Surrogate-model predictions

crystal & space group & system & functional & complex binding energy for (La_{C}–Li_{i})^2+ formed from La_{C}^+ + Li_{i}^+ (isolated defects minus complex) [eV] \\
\hline
C & Fd-3m, No. 227 & La–Li defect pair (La_{C}–Li_{i}) & ML-estimated HSE06 & 1.5 \\